# Machine-learning estimates (not first-principles results)

| crystal | symmetry | functional | remark | estimated bandgap [eV] |
|---|---|---|---|---|
| BaSn5S6 | C2/m | ML-HSE06 hybrid DFT | - | 0.7 |
| AlDy7O12 | #148 | ML-HSE06 hybrid DFT | 4f levels left out | 5.7 |
| SnSrOTe | #62 | ML-evGW0 | - | 2.0 |
| Co5Na2O10 | #1 | ML-QSGW | - | 3.2 |
| CuBeGaSe3 | Cc | ML-HSE06+D3 | - | 2.1 |
| SrTeO4 | #141 | ML-GW (G₀W₀@r²SCAN) | - | 5.9 |
| CSe2 | #64 | ML-HSE06 hybrid DFT | - | 2.9 |
| LiCaTiF6 | Cc | ML-HSE06 hybrid DFT | - | 3.4 |
| NaYbO2 | I41/amd | ML-HSE06 hybrid DFT | - | 4.7 |
| CeCaAsH2 | #62 | ML-HSE06 hybrid DFT | - | 1.5 |
| YPmI6 | #194 | ML-HSE06 hybrid DFT | 4f levels left out | 2.9 |
| Pt2MnO3 | #58 | ML-HSE06 hybrid DFT | - | 0.1 |